formula, space group, case, functional, result
hexagonal ScNi6Ge4(0001) surface, P-6m2, -, an ML model of the study of adsorption in HSE06 (starting from r2SCAN's structures), HSE06 adsorption energy of CO -1.93 eV
orthorhombic Hf3AlC, Cmcm, "neutral C monovacancy (V_C), carbon-rich environment", ML-r2SCAN meta-GGA, ΔEf 3.19 eV
Ga2AsSb(110) contacted by V2B3, -, -, ML-r2SCAN meta-GGA, interfacial energy 1.71 J/m2
Ag, Fm-3m, dilute Os solute, ML-r2SCAN meta-GGA, solution energy relative to the elemental solute 2.89 eV